Approximate values from a learned model for real and hypothetical materials (not simulated directly).

[ML-r2SCAN+rVV10] a-Hf₀.₅₁Zr₀.₃₃Si₀.₁₆O₂ (remark: a learned potential made the glass): average nearest-neighbor bond length = 2.06 Å